compound & theory & remark & formation energy [eV atom⁻¹] \\
\hline
a-S0.53Si0.27Te0.2 & ML-r²SCAN+rVV10 & a learned potential made the glass & -0.44 \\
a-Nb0.49Hf0.36Sr0.15Ox & ML-r²SCAN+rVV10 & a learned potential made the glass & -3.24 \\
amorphous C55Al25Si14N6 at 2.921 g/cm³ & ML-r²SCAN+rVV10 & a learned potential made the glass & 0.14 \\
a-Sb0.69Sr0.31 & ML-r²SCAN+rVV10 & a learned potential made the glass & -0.49 \\
amorphous silicon strontium oxynitride (Si0.64Sr0.36O1.255N0.257) & ML-r²SCAN+rVV10 & a learned potential made the glass & -2.80 \\
amorphous B32Co33N35 & ML-r2SCAN meta-GGA & a learned potential made the glass & -0.18 \\
amorphous germanium silicon oxynitride (Ge0.81Si0.19O1.581N0.279) & ML-r²SCAN+rVV10 & a learned potential made the glass & -1.71 \\
a-In0.65B0.19Ga0.11Sn0.05Ox & ML-r²SCAN+rVV10 & a learned potential made the glass & -1.95 \\
a-SiTiZrOx (Si:Ti:Zr = 63:28:9) & ML-r²SCAN+rVV10 & a learned potential made the glass & -3.09 \\
amorphous S88Pb12 oxide & ML-r²SCAN+rVV10 & a learned potential made the glass & -1.67 \\
a-Sn0.54Te0.41As0.05 & ML-r²SCAN+rVV10 & a learned potential made the glass & -0.04 \\
a-Ge0.31La0.3Ga0.27Se0.12 & ML-r²SCAN+rVV10 & a learned potential made the glass & -0.76 \\
a-Te0.45Ge0.3Sn0.25 & ML-r²SCAN+rVV10 & a learned potential made the glass & -0.01 \\
amorphous P64H25N11 at 1.746 g/cm³ & ML-r²SCAN+rVV10 & a learned potential made the glass & 0.02 \\
a-Y0.7Zr0.3Ox & ML-r²SCAN+rVV10 & a learned potential made the glass & -3.77 \\
amorphous Co0.7B0.21Ni0.09 alloy & ML-r2SCAN meta-GGA & a learned potential made the glass & 0.03 \\
a-Ge0.57S0.25Sb0.14Si0.04 & ML-r²SCAN+rVV10 & a learned potential made the glass & -0.01 \\
a-As0.3Se0.3S0.23Ge0.17 & ML-r²SCAN+rVV10 & a learned potential made the glass & -0.11 \\
amorphous titanium aluminum oxynitride (Ti0.81Al0.19O1.607N0.199) & ML-r²SCAN+rVV10 & a learned potential made the glass & -3.08 \\
a-Se0.49Te0.28P0.23 & ML-r²SCAN+rVV10 & a learned potential made the glass & 0.05 \\
a-In0.62Si0.24Al0.14Ox & ML-r²SCAN+rVV10 & a learned potential made the glass & -2.28 \\
a-Si0.29Te0.29S0.21Se0.21 & ML-r²SCAN+rVV10 & a learned potential made the glass & -0.30 \\
amorphous Zn53Ga18Sb15Mg14 oxide & ML-r²SCAN+rVV10 & a learned potential made the glass & -1.85 \\
a-Hf0.83Zn0.17Ox & ML-r²SCAN+rVV10 & a learned potential made the glass & -3.47 \\
amorphous aluminum magnesium zirconium silicon oxynitride (Al0.5Mg0.25Zr0.16Si0.09O1.245N0.17) & ML-r²SCAN+rVV10 & a learned potential made the glass & -2.95 \\
a-Sn0.47Si0.26La0.16Sr0.11Ox & ML-r²SCAN+rVV10 & a learned potential made the glass & -2.53 \\
amorphous B92Mg8 oxide & ML-r²SCAN+rVV10 & a learned potential made the glass & -2.59 \\
a-Sn0.45Ge0.32Te0.23 & ML-r²SCAN+rVV10 & a learned potential made the glass & 0.09 \\
a-La0.58Nb0.38Hf0.04Ox & ML-r²SCAN+rVV10 & a learned potential made the glass & -3.46 \\
a-Te0.39S0.37Ge0.24 & ML-r²SCAN+rVV10 & a learned potential made the glass & -0.11 \\
amorphous Ga61Si30B4Sb5 oxide & ML-r²SCAN+rVV10 & a learned potential made the glass & -2.28 \\
amorphous Y0.52W0.48 alloy & ML-r2SCAN meta-GGA & a learned potential made the glass & 0.39 \\